README: all listed values are machine-learned estimates of what the stated method would give and should not be cited as calculations or measurements. Some random noise has been added.

We report the surrogate DFT-r2SCAN segregation energy (dopant energy at the best interface site minus that inside the semiconductor) for an interstitial tantalum atom at the plane of contact between Ir2Si and Si(110) (remark: an idealized interface) as -2.8 eV.
Next is tin on the Ge sublattice at the buried interface of Zr-covered Ge(111) (remark: an idealized interface), where surrogate DFT-r2SCAN puts the segregation energy per dopant atom at -0.2 eV.
For the segregation energy (final minus initial energy as the dopant leaves the semiconductor interior for the best interface site) of a single arsenic atom replacing Si where Nb3Ga (relaxed from COD 1522559) meets Si(111) (remark: an idealized interface), surrogate DFT-r2SCAN yields about -1.1 eV.
With surrogate DFT-r2SCAN, the dopant segregation energy (best interface site relative to the semiconductor interior, negative if the interface is preferred) for the BaSi6 (relaxed from COD 8103027)/Si(001) interface with one sodium atom in an interstitial position (remark: an idealized interface) is -2.10 eV.
With surrogate DFT-r2SCAN, the best-site segregation energy (interface minus semiconductor interior) for an interface between Hf2Cu (relaxed from COD 1524980) and SiGe(110) containing the bismuth-on-Si substitution (remark: an idealized interface) is -1.2 eV.
If you need the dopant segregation energy (positive if the dopant prefers the semiconductor interior to every interface site) for YH2 (relaxed from COD 9009050) on Si(001) with a substitutional zinc atom at the interface (remark: an idealized interface), surrogate DFT-r2SCAN gives -1.74 eV.
The entry for an interface between Zr5Si3 and Si(111) containing a single tin atom replacing Si (remark: an idealized interface) records the surrogate DFT-r2SCAN minimum segregation energy (interface minus semiconductor interior, at the most favourable site) as 0.1 eV.
The surrogate DFT-r2SCAN data give the segregation energy for the Er5Si3/Si(001) interface with interstitial iron (remark: an idealized interface) as -1.61 eV.
When sodium at an interstitial site at the interface between Al and Si(110) (remark: an idealized interface) is treated with surrogate DFT-r2SCAN, the interface segregation energy (referenced to the dopant inside the semiconductor, negative if the best interface site attracts it) is -1.2 eV.
For an interstitial scandium atom at an interface site in the TaGe2/Si(001) stack (remark: an idealized interface), we find the surrogate DFT-r2SCAN segregation energy to be -2.3 eV.
Surrogate DFT-r2SCAN puts the energy of segregation (dopant at the optimal interface site minus dopant in the semiconductor) for a single magnesium atom replacing Si at the Si(001) face beneath a layer of amorphous Ga0.7La0.3O1.5 (remark: an idealized interface; a learned potential made the glass) at about -0.8 eV.
The dopant segregation energy (positive if the dopant prefers the semiconductor interior to every interface site) that surrogate DFT-r2SCAN assigns to substitutional bismuth at the boundary between SiGe(110) and a film of Pt3Si (remark: an idealized interface) is about -1.6 eV.
The surrogate DFT-r2SCAN data give the segregation energy (negative when the best interface site is more stable than a site inside the semiconductor) for the PdSi (MnP type)/SiGe(110) interface with the copper interstitial (remark: an idealized interface) as -2.16 eV.
